# Predictions of a model fitted to DFT for real and hypothetical materials

With ML-r2SCAN+rVV10, we obtain for amorphous tantalum yttrium germanium oxide (Ta0.64Y0.24Ge0.12O2.2) (remark: a learned potential made the glass) an elastic modulus of 94 GPa.
Calculations on amorphous tin titanium silicon magnesium oxide (Sn0.3Ti0.29Si0.24Mg0.17O1.83) with ML-r2SCAN+rVV10 (remark: a learned potential made the glass) yield an elastic modulus of 106 GPa.